# Properties predicted by machine learning for known or invented materials (not first-principles results)

CsCu$_{2}$Sc$_{3}$Te$_{6}$(710) surface in C2/m, from the bulk band edges by ML-r2SCAN+rVV10 → VBM depth below vacuum 4.3 eV